| crystal | symmetry | functional | reflectance (dip in reflectance) [%] |
|---|---|---|---|
| Sr₂O₄AlSn₃ | P6̄m2 | ML-r²SCAN | 30 |
| Mg₂MnGa₂SiNi₁₈ | Pc | ML-r²SCAN | 56 |
| Ca₉La₂Al₆Si₈Rh₂₆ | Im3̄m | ML-r²SCAN | 43 |
| TaAl4ZnRuW | Cmmm | ML-r²SCAN | 45 |
| Y₂SSe | R3̄m | ML-r²SCAN | 12 |
| Ba₇SrMg₇Cu₃ | Cmcm | ML-r²SCAN | 49 |
| Ni3PtGa4 | R3 | ML-r²SCAN | 49 |
| Y₂Ag₁₇ | P2₁/m | ML-r²SCAN | 52 |
| YTiNi2 | P4/mmm | ML-r²SCAN | 44 |
| BaAu2CaSb | P21/m | ML-r2SCAN+rVV10 | 39 |
| MnCo₂Te₇ | Fd3̄m | ML-r²SCAN | 45 |
| Zr₂ScNi₁₂Ge₁₈Rh₆ | P6/mmm | ML-r²SCAN | 47 |
| La₄GeAs₂S | P2/m | ML-r2SCAN+rVV10 | 29 |
| Mg₄BaSn₂ | Cmmm | ML-r²SCAN | 55 |
| CuGe₂Te₄ | P2₁/c | ML-r2SCAN+rVV10 | 35 |
| Ti2Ru5Si | Immm | ML-r²SCAN | 56 |
| NdPtSb | P63mc | ML-r²SCAN | 37 |
| LaMg₃Si₈ | R3̄m | ML-r²SCAN | 46 |
| Sc5Pb3Sb | P63/mcm | ML-r²SCAN | 44 |
| LiInGe | F4̄3m | ML-r²SCAN | 45 |
| Cu₃Ag₂Zn | P4/mmm | ML-r²SCAN | 43 |
| La₃Zn₂Si₃ | Cmcm | ML-r²SCAN | 44 |
| Ba₂In₃Si | Pmm2 | ML-r²SCAN | 39 |
| SnAuZn₅ | P4/mmm | ML-r²SCAN | 70 |